Estimates, from a fitted model

Columns: ML-estimated room-temperature resistivity [μΩ cm]; ML-estimated thermal conductivity [W/mK]; ML-estimated highest zone-centre phonon frequency [cm⁻¹]
OsP 98, 19.0, 487
Al5MnY6 101, 3.21, 288
CoGa0.8Al0.2Ge 56, 15.6, 352
Bi2Zn3 414, 1.81, 181
Pd0.3Li0.7 7.5, 100, 430
Pd2SmSn 85, 9.8, 171
As2EuMn2Sb2Tm2 228, 1.46, 223
Ba3Cu9Eu2P7 100, 6.2, 322
Tb0.4Gd0.6Rh3C (space group Pm-3m) 144, 6.4, 511
EuFe4P4Rb 120, 3.82, 437
Pd2SbYb 71, 11.7, 186
FeGa4Ge2Tm 69, 12.2, 289
Hf0.3Ta0.7C0.96 36.6, 37.0, 653
LuAs0.08Bi0.92 31.1, 8.5, 146
CuTa2S4 250, 3.34, 426
Co2GaGe2Si 36.5, 22.4, 380
Cr6Ni6Sc 70, 10.4, 333
BaPb2 96, 1.32, 113
Al0.54TiNi0.46 (space group No. 123) 46.9, 21.7, 331
Ca4Co2Li6Si5 94, 5.1, 457
SrNi2As1.78P0.22 (space group No. 139) 50, 16.9, 271
Mn5B2Pb 157, 8.0, 594
LaPt3Ti 63, 13.2, 244
Sr0.11Ce0.89PPd3 (space group No. 109) 117, 2.98, 311